The numbers that follow are not calculations or measurements: all are machine-learned estimates of what the specified method would give. Some random noise has been added.

[surrogate HSE06 hybrid DFT] The binding energy of the complex (neutral defects, positive means attraction) for zinc in an interstitial position adjacent to germanium-site vanadium in zincblende Si<sub>0.5</sub>Ge<sub>0.5</sub> (long-range-ordered alloy) is about 1.55 eV.
Q: What is the surrogate HSE06 hybrid DFT interstitial trapping energy for Au at an interstitial site added to the vacancy-dopant cluster Ge2V in diamond cubic Si (No. 227) (remark: all defects neutral)? A: 5.6 eV.
According to surrogate HSE06 hybrid DFT, the association energy for neutral pair from neutral constituents (> 0 is attractive) for the Mg-In pair (Mg_Ge–In_Ge) in Ge equals about 0.4 eV.
In the case of a vacancy decorated with one Be and one N on adjacent substitutional sites in Ge (remark: all defects neutral), the cumulative binding energy from surrogate HSE06 hybrid DFT is about 2.1 eV.
Density functional theory with surrogate HSE06 hybrid DFT puts the Eb (positive = bound) for neutral pair from neutral constituents for the (F_Ge + Ba_Ge) complex in zinc-blende Si0.5Ge0.5 (F-43m, No. 216, chemically ordered alloy) at 3.0 eV.
System: O at an interstitial site bound to a vacant site bordered by four Al in substitutional positions in Ge; functional: surrogate HSE06 hybrid DFT; trap binding energy (last interstitial only, all species neutral, positive if trapped): about 4.5 eV.
For a system consisting of the Na(Ge)-Al(i) complex in α-germanium, the surrogate HSE06 hybrid DFT binding energy (positive if they attract) (between neutral defects) is 4.3 eV.
Within surrogate HSE06 hybrid DFT, the pair binding energy (positive = bound) for neutral pair from neutral constituents for Be on Si's site next to Cu on Ge's site in zinc-blende SiGe (F-43m, an ordered alloy) comes to 0.57 eV.
For Te on Si's site next to interstitial F in diamond cubic Si (Fd-3m), the pairing energy (neutral defects, positive means attraction) expected from surrogate HSE06 hybrid DFT is about 1.5 eV.
Next is Br on Ge's site next to Re on Si's site in zinc-blende SiGe (F-43m, an ordered alloy), where surrogate HSE06 hybrid DFT puts the Eb (energy cost of separating the pair) for neutral pair from neutral constituents at about 1.8 eV.
Using surrogate HSE06 hybrid DFT, we find that the binding energy (positive if they attract) (between neutral defects) for the Sb-W pair (Sb_Ge–W_i) in zinc blende SiGe (ordered alloy phase) is 0.2 eV.
Note that the surrogate HSE06 hybrid DFT interstitial-to-cluster binding energy for Nb at an interstitial site held at a vacancy with two Sb on neighbouring lattice sites in Si (remark: all defects neutral) is 2.6 eV.
With surrogate HSE06 hybrid DFT, the attachment energy (one extra neutral interstitial joining a neutral cluster, positive if bound) for interstitial Cr attached to a complex of one vacancy and four C on adjoining lattice sites in α-germanium is 3.78 eV.
The surrogate HSE06 hybrid DFT trap binding energy (last interstitial only, all species neutral, positive if trapped) for the vacancy-centred S4V cluster in diamond-cubic Ge (Fd-3m) with an extra O atom between lattice sites attached is 1.6 eV.
If you need the interstitial detachment energy (cost of moving the added interstitial far from the cluster, all species neutral) for an extra F atom between lattice sites bound to a dopant-vacancy complex of composition Bi4V in Si, surrogate HSE06 hybrid DFT gives 0.5 eV.
For an interstitial Pd atom added to a complex of one vacancy and one Si on adjoining lattice sites in diamond-cubic Ge (Fd-3m), we find the surrogate HSE06 hybrid DFT interstitial trapping energy (energy before capture minus energy after, neutral charge states throughout) to be 3.56 eV.
Surrogate HSE06 hybrid DFT binding energy (positive if they attract) (between neutral defects) for P on Si's site next to Pd on Si's site in zinc-blende SiGe (F-43m, an ordered alloy): 1.4 eV.
